Surrogate-model predictions

Calculations on a ZrO2(100) (Pca21)/MgTi2O5(001) (Cmcm) junction with ML-predicted r2SCAN+rVV10 yield a work of separation of 1.3 J/m².

Calculations on a ScS(100) (Fm-3m)/AuZn(100) (Pm-3m) junction with ML-predicted r2SCAN+rVV10 yield a work of separation of 1.6 J/m².

Calculations on P63/mmc Ti(10-10) on P63mc BeO(10-10) with ML-predicted r2SCAN+rVV10 (remark: this method failed a lab check: work of separation) yield a work of separation of 1.7 J/m².

Calculations on Pa-3 RuS2(100) on Fd-3m Co3O4(100) with ML-predicted r2SCAN+rVV10 yield a work of separation of 2.1 J/m².

With ML-predicted r2SCAN+rVV10, we obtain for I4/mmm OsAl2(101) on Pbcn Rh2S3(010) a work of separation of 2.7 J/m².

With ML-predicted r2SCAN+rVV10, we obtain for a HgCdO2(11-1) (C2/m)/ScNbO4(010) (P2/c) junction a work of separation of 1.2 J/m².

Calculations on a Na(100) (Im-3m)/ScAl3(100) (Pm-3m) junction with ML-predicted r2SCAN+rVV10 yield a work of separation of 1 J/m².

With ML-predicted r2SCAN+rVV10, we obtain for a KO(111) (Cmce)/BaCl2(001) (Pnma) junction a work of separation of 0.6 J/m².

With ML-predicted r2SCAN+rVV10, we obtain for a Ta5Si3(110) (I4/mcm)/TaN(11-20) (P-6m2) junction a work of separation of 4.2 J/m².

Calculations on a LaCd(110) (Pm-3m)/Zr5Te4(100) (I4/m) junction with ML-predicted r2SCAN+rVV10 yield a work of separation of 1.2 J/m².

With ML-predicted r2SCAN+rVV10, we obtain for a FeRh(110) (Pm-3m)/ScNi2(110) (Fd-3m) junction a work of separation of 4.1 J/m².

With ML-predicted r2SCAN+rVV10, we obtain for Fe(110) on a Sr-terminated SrHfO3(101) substrate (remark: this method failed a lab check: a work of adhesion's change between two substrates) a work of separation of 1.2 J/m².

With ML-predicted r2SCAN+rVV10, we obtain for a LaScO3(001) (Pnma)/Cu3VSe4(110) (P-43m) junction a work of separation of 0.9 J/m².

With ML-predicted r2SCAN+rVV10, we obtain for P21/c SrBiO3(011) on Pn-3m Cu2O(111) a work of separation of 1.4 J/m².

With ML-predicted r2SCAN+rVV10, we obtain for a Pt3Si(11-1) (C2/m)/RhSi(111) (P213) junction a work of separation of 3.6 J/m².

Calculations on an YCu5(10-10) (P6/mmm)/TaNi2(001) (I4/mmm) junction with ML-predicted r2SCAN+rVV10 yield a work of separation of 3.8 J/m².